# Values estimated by a neural network for possibly hypothetical materials (not first-principles results)

[ML-HSE06 + SOC] gallium arsenide/Al0.4375Ga0.5625As0.625P0.375 heterojunction (substrate: Cd0.625Mg0.375S(110)) (remark: this method failed a lab check): CBM of Al0.4375Ga0.5625As0.625P0.375 relative to GaAs = 0.44 eV
[ML-HSE06 + SOC] In0.1875Al0.125Ga0.6875As/Al0.25Ga0.75As0.375P0.625 heterojunction (substrate: GaAs(001)) (remark: this method failed a lab check): CBM of Al0.25Ga0.75As0.375P0.625 relative to In0.1875Al0.125Ga0.6875As = 0.22 eV
[ML-HSE06 + SOC] GaSb/In0.25Al0.25Ga0.5As on GaSb(110) (remark: this method failed a lab check): CBM of In0.25Al0.25Ga0.5As relative to GaSb = -0.78 eV
[ML-HSE06 + SOC] Si0.59375Ge0.34375Sn0.0625/Zn0.6875Mg0.3125S0.625Te0.375 heterojunction (substrate: Si0.5Ge0.5(001)) (remark: this method failed a lab check): CBM of Zn0.6875Mg0.3125S0.625Te0.375 relative to Si0.59375Ge0.34375Sn0.0625 = 0.32 eV